Surrogate-model predictions

| crystal | space group | system | method | remark | result |
|---|---|---|---|---|---|
| 4H-SiC | - | P_C–Re_C pair | ML-estimated HSE06 hybrid DFT | - | binding energy (positive if they attract) (P_C(+1) + Re_C(0) → P_C–Re_C(+1)) 0.05 eV |
| hexagonal La2O3 | P-3m1, No. 164 | Cl_i–Na_i pair | ML-estimated HSE06 hybrid DFT | shallow levels aren't counted | transition level above valence band (+1/0) 2.48 eV |
| AlN | - | La_Al–Ti_Al pair | estimated HSE06 hybrid DFT | - | binding energy (positive if they attract) (between neutral defects) 0.2 eV |
| InP | - | Fe_In–Va_In pair | ML-HSE06 hybrid DFT | - | binding energy (positive if they attract) (Fe_In(0) + v_In(0) → Fe_In–v_In(0)) 0.23 eV |